Predictions of a model fitted to DFT for possibly hypothetical materials.

ML-r2SCAN+rVV10 with HSE06 band edges gives Ir(001) on SiC(110) (zinc blende structure) an electron barrier height of 0.9 eV.

ML-r2SCAN+rVV10 predicts that MoNi2ZnP3 (P21/m) has an estimated band-gap energy of 0.0 eV.

ML-r2SCAN with hybrid band edges gives 1L-MoS2 covered by a-Hf0.6La0.4O1.8 (remark: a learned potential made the glass; this method failed a lab check) a conduction-band offset ΔE_c (Hf0.6La0.4O1.8 relative to MoS2) of 3.3 eV.

ML-r2SCAN gives Mg4Ca20Sr7Ba (Pmmm) a compression modulus of 16 GPa.

ML-r2SCAN predicts that ordered PdIn0.25Al0.75 (R-3m) has a modulus of rigidity (G) of 51 GPa.

ML-r2SCAN+rVV10 gives monolayer WSSe (Se side down) on Mg(10-10) a work of separation without relaxation of 0.4 J m⁻².

ML-r2SCAN predicts that Pr2O2S (P-3m1) has a hole effective mass m_p* of 1.3 m_0.

ML-r2SCAN predicts that a RuW electrode on a-HfSiO4 (remark: a learned potential made the glass; this method failed a lab check) has an effective work function of 4.4 eV.